{"compound": "monoclinic ZnWO4 (010)/tetragonal Hf3Si2 (100)", "method": "ML-r2SCAN+rVV10", "remark": "this method failed a lab check", "work of separation (WoS) [J m⁻²]": 2.5}
{"compound": "tetragonal TiAl (001)/cubic LaN (100)", "method": "ML-r2SCAN+rVV10", "remark": "this method failed a lab check", "work of separation (WoS) [J m⁻²]": 2.7}
{"compound": "monoclinic Ni3Sn4 (100)/cubic C (110)", "method": "ML-r2SCAN+rVV10", "remark": "this method failed a lab check", "work of separation (WoS) [J m⁻²]": 3.4}
{"compound": "cubic ScPt3 (110)/TiO2 (100) [P4_2/mnm]", "method": "ML-r2SCAN+rVV10", "remark": "this method failed a lab check", "work of separation (WoS) [J m⁻²]": 1.5}
{"compound": "hexagonal MoS2 (0001)/rhombohedral Bi2Te3 (0001)", "method": "ML-r2SCAN+rVV10", "remark": "this method failed a lab check", "work of separation (WoS) [J m⁻²]": 0.3}
{"compound": "Ruddlesden-Popper Ca3Ti2O7 (100)/cubic C (111)", "method": "ML-r2SCAN+rVV10", "remark": "this method failed a lab check", "work of separation (WoS) [J m⁻²]": 2.2}
{"compound": "orthorhombic Zr3N4 (101)/antifluorite Be2C (111)", "method": "ML-r2SCAN+rVV10", "remark": "this method failed a lab check", "work of separation (WoS) [J m⁻²]": 1.6}
{"compound": "rhombohedral RbNdSe2 (0001)/tetragonal Ga2Te5 (121), lattice match 2", "method": "ML-r2SCAN+rVV10", "remark": "this method failed a lab check", "work of separation (WoS) [J m⁻²]": 0.3}
{"compound": "tetragonal XeIF7 (001)/orthorhombic Sb2S3 (100)", "method": "ML-r2SCAN+rVV10", "remark": "this method failed a lab check", "work of separation (WoS) [J m⁻²]": 0.1}
{"compound": "rhombohedral Sr2NBr (10-14)/cubic BP (111)B, lattice match 2", "method": "ML-r2SCAN+rVV10", "remark": "this method failed a lab check", "work of separation (WoS) [J m⁻²]": 1.6}
{"compound": "wurtz-stannite Cu2ZnSiS4 (010)/tetragonal NbP (101)", "method": "ML-r2SCAN+rVV10", "remark": "this method failed a lab check", "work of separation (WoS) [J m⁻²]": 1.2}
{"compound": "Fm-3m Ag(110) on P63/mmc MoSe2(0001)", "method": "ML-r2SCAN+rVV10", "remark": "this method failed a lab check", "work of separation (WoS) [J m⁻²]": 0.8}
{"compound": "monoclinic CuAl (11-2)/rhombohedral LaCuO2 (01-12)", "method": "ML-r2SCAN+rVV10", "remark": "this method failed a lab check", "work of separation (WoS) [J m⁻²]": 1.4}
{"compound": "Immm RbO(011) on P63/mmc Ti2AlC(0001)", "method": "ML-r2SCAN+rVV10", "remark": "this method failed a lab check", "work of separation (WoS) [J m⁻²]": 0.7}
{"compound": "cubic Cu3Au (100)/orthorhombic BaGeO3 (001)", "method": "ML-r2SCAN+rVV10", "remark": "this method failed a lab check", "work of separation (WoS) [J m⁻²]": 0.9}
{"compound": "Pnma NiSi(001) on F-43m CdTe(110)", "method": "ML-r2SCAN+rVV10", "remark": "this method failed a lab check", "work of separation (WoS) [J m⁻²]": 1.0}